Surrogate-model predictions

[estimated r²SCAN+rVV10] Pm-3m MgPd(110) on R-3m SnSb2Te4(0001) (remark: this method failed a lab check: work of separation): work of separation = 1 J/m^2
[estimated r²SCAN+rVV10] film of cubic Rb2S(111) on cubic Ca3SnO(110): work of separation = 0.6 J/m^2
[estimated r²SCAN+rVV10] film of fcc Au(110) on tetragonal TaTe4(110): work of separation = 0.9 J/m^2
[estimated r²SCAN+rVV10] film of trigonal SiTe2(0001) on monoclinic As2S3(010) (remark: this method failed a lab check: work of separation): work of separation = 0.2 J/m^2
[estimated r²SCAN+rVV10] film of tetragonal Pd4Se(100) on orthorhombic KO(110) (remark: this method failed a lab check: work of separation): work of separation = 1.1 J/m^2
[estimated r²SCAN+rVV10] film of cubic TaC(100) on tetragonal Nb5Si3(100): work of separation = 3 J/m^2
[estimated r²SCAN+rVV10] Pd(111)/NiSi(011) interface (remark: this method has passed no lab check, and failed one on pairs that react): work of separation = 4.1 J/m^2
[estimated r²SCAN+rVV10] film of trigonal SiTe2(0001) on B2 TiRe(111): work of separation = 2.9 J/m^2